Estimates, from a fitted model

For each compound: ML-estimated atomic volume [Å³]; ML-estimated melting point [K]; ML-estimated shear modulus [GPa]
GeCl<sub>4</sub>As<sub>4</sub>H<sub>10</sub>: 16.67, 339, 5.9
Li<sub>3</sub>B<sub>6</sub>ClO<sub>10</sub>: 10.21, 1167, 44.0
Dy3Mn7B2 (space group P63/mmc): 15.06, 1527, 66
AsSCl<sub>2</sub>F<sub>6</sub>: 18.64, 257, 4.57
Yb5Dy3: 38.4, 1177, 12.3
Nb<sub>2</sub>Ba<sub>2</sub>O<sub>7</sub>: 14.53, 1748, 54
H4Pb3C4I4O4: 19.63, 647, 9.4
Ti<sub>4</sub>VB<sub>5</sub> (space group Fm-3m, No. 225): 10.27, 2820, 190